Machine-learning estimates, not calculations

Calculations on Cr(110) on Al-ended 211 MAX-type Ta2AlC(0001) with ML-r²SCAN+rVV10 (remark: this method has passed no lab check, and failed one on pairs that react) yield a work of separation (WoS) of 3.7 J m-2. Calculations on R-3m PdCoO2(01-12) on Pm-3m LaZn(111) with ML-r²SCAN+rVV10 yield a work of interfacial separation of 2.8 J m-2. With ML-r²SCAN+rVV10, we obtain for P-6m2 NbN(10-11) on P21/m PbTi3O7(001) (remark: this method failed a lab check: work of separation) a work of interfacial separation of 2.8 J m-2. With ML-r²SCAN+rVV10, we obtain for orthorhombic YGe3(010) deposited on α-Ta(100) a work of interfacial separation of 4.4 J m-2. With ML-r²SCAN+rVV10, we obtain for I41/amd WB(001) on F-43m BeSe(100) (remark: this method failed a lab check: work of separation) a work of interfacial separation of 1.3 J m-2. With ML-r²SCAN+rVV10, we obtain for P63/mmc Co(0001) on P42/mnm MgF2(101) (remark: this method failed a lab check: work of separation) a work of interfacial separation of 0.5 J m-2. Calculations on Pu2C3-type Y2C3(110) deposited on cubic InP(110) with ML-r²SCAN+rVV10 (remark: this method failed a lab check: work of separation) yield a work of interfacial separation of 1.8 J m-2. With ML-r²SCAN+rVV10, we obtain for Ca(001) on rhombohedral MoB2-type MoB2(10−14) (remark: this method has passed no lab check, and failed one on pairs that react) a work of separation (WoS) of 2.3 J m-2.